ML-r2SCAN+rVV10 predicts that monolayer PtS2 on Ag(100) has a work of adhesion W$_{adh}$ for rigid separation of 0.9 J m-2.
ML-PBEsol predicts that monoclinic In$_7$HfV$_7$Se$_{32}$C in Cc has a shear modulus of 11 GPa.
ML-r2SCAN+rVV10 predicts that rhombohedral CeBa$_2$O$_4$ in R3 has an electron effective mass m* of 44 m_0.
ML-HSE06 + SOC gives CdS0.125Se0.875/Al0.9375Ga0.0625As0.3125Sb0.6875 on AlAs0.625Sb0.375(001) (remark: this method failed a lab check) an E$_c$(Al$_{0.9375}$Ga$_{0.0625}$As$_{0.3125}$Sb$_{0.6875}$) - E$_c$(CdS$_{0.125}$Se$_{0.875}$) of 1.1 eV.
ML-r2SCAN+rVV10 predicts that amorphous Ga61Zn39 oxide (remark: a learned potential made the glass) has a ρ of 5.3 g/cc.
ML-r2SCAN+rVV10 gives Sc2TiAg2Se3S3 in P1 a Tr(κ$_L$)/3 of the isotopically pure material at 300 K (BTE, r2SCAN functional) of 0.9 W/m-K.
ML-HSE06+D3 gives Ba6Li3YCu2Si2As4 in P-6m2 a predicted band-gap energy of 0.1 eV.
ML-HSE06 gives rhombohedral BaSiB$_2$O$_6$ in R$\bar{3}$ an ion-clamped dielectric constant of 2.9.